# Estimates from a network trained on simulations for possibly hypothetical materials

A (211)-oriented surface of ordered Ga0.5Al0.5As (space group I-42d, no. 122) (from the bulk band edges) was studied in ML-r²SCAN, where its ionisation energy equals 5.3 eV.

Within ML-r²SCAN, an amorphous SiO2–HfO2 dielectric stack incorporating a layer of Ag–B–O with cation fractions of 75% Ag and 25% B (remark: a learned potential made the glass; this method failed a lab check; the HfO2 is largely crystalline) is found to have a Vt shift of -0.87 V.

A (001)-oriented surface of SbPO4 (space group P21/c, no. 14) (from the bulk band edges) was studied in ML-HSE, where its ionisation energy equals 7.7 eV.

Within ML-r²SCAN, a (100)-oriented surface of Ba2Li4In6Ga7Pt2 (space group P21, no. 4) is found to have an electron work function of 3.6 eV.

Rb5AcGeS5 (space group Pmmn, no. 59) was studied in ML-r²SCAN+rVV10, where its estimated band gap Eg equals 2.0 eV.

Within ML-r²SCAN, NH4BH4 (space group Pma2, no. 28) is found to have an estimated band gap Eg of 6.5 eV.

Within ML-r²SCAN with HSE06's shift, melt-quenched amorphous germanium-silicon-tellurium-selenium (9 at.% Ge, 5 at.% Si, 6 at.% Te and 80 at.% Se) (remark: a learned potential made the glass; this method failed a lab check) is found to have an estimated Tauc optical gap of 1.5 eV.

Within ML-r²SCAN, largely disordered IrTi on amorphous SiO2 (remark: a learned potential made the glass) is found to have a W_sep (unrelaxed) of 2.9 J/m^2.

Within ML-r²SCAN+rVV10 with HSE06 band edges, bcc Cs(110) deposited on orthorhombic Ca2Ge(100) (remark: this method failed a lab check) is found to have a Schottky barrier to the conduction band of 0.3 eV.

LiGeO(AsO4) (space group Cmme, no. 67) was studied in ML-HSE06+D3, where its estimated band gap Eg equals 4.6 eV.

YNbO4 (space group I41/amd) was studied in ML-PBE0, where its εs equals 11.

A (10-1)-oriented surface of YPdCu (space group C2/m, no. 12) was studied in ML-r²SCAN, where its surface energy σ equals 1.2 J/m^2.

Within ML-HSE06+SOC, InP/Al0.25Ga0.75As on In0.375Ga0.625As(110) (remark: this method failed a lab check) is found to have a barrier height for electrons going from InP to Al0.25Ga0.75As of 0.0 eV.

The (0001) surface of BaMg(TeO3)2 (space group R-3m) (from the bulk band edges) was studied in ML-r²SCAN, where its ionisation energy equals 4.7 eV.

Within ML-r²SCAN+rVV10, KMnBr3 (space group P21/m) is found to have a mh* of 5 m_0.

Within ML-r²SCAN, RbF5 (space group P63/mmc, no. 194) is found to have an average electron effective mass of 3 m_0.

Within ML-HSE06+SOC, the In0.125Ga0.875Sb/ZnSe0.125Te0.875 heterojunction on a (001) In0.125Al0.875Sb substrate (remark: this method failed a lab check) is found to have a barrier height for holes going from In0.125Ga0.875Sb to ZnSe0.125Te0.875 of 0.7 eV.

Li_Be in Zn7BeTeSe7 (space group R3m, no. 160) was studied in ML-r²SCAN with HSE06 band edges (remark: further charges may be stable), where its (0/−1) thermodynamic transition level above the valence band edge equals 0.1 eV.

Within ML-r²SCAN+U, VAsH2O5 (space group Cc, no. 9) is found to have a ΔHf of -1.6 eV atom⁻¹.

A (111)-oriented surface of Y6ZnAl (space group I4/mmm, no. 139) was studied in ML-r²SCAN, where its surface energy σ equals 1.1 J/m^2.

Within ML-HSE06+SOC, CdS/Cd0.0625Mg0.9375S on Zn0.9375Cd0.0625Se(001) (remark: this method failed a lab check) is found to have a barrier height for electrons going from CdS to Cd0.0625Mg0.9375S of 1.3 eV.

Al vacancy hopping in Al4C3 (space group R-3m, no. 166) (ion charge: 3, path: the easiest) was studied in ML-HSE06 on a learned potential's paths, where its migration barrier Em equals 0.9 eV.

Within ML-r²SCAN, ScPd on a CdZnTe2(110) substrate is found to have an interfacial energy σ of 0.0 J/m^2.

Within ML-HSE, Ba3Ra9Si4I8 (space group P63/m, no. 176) is found to have an estimated band gap Eg of 0.6 eV.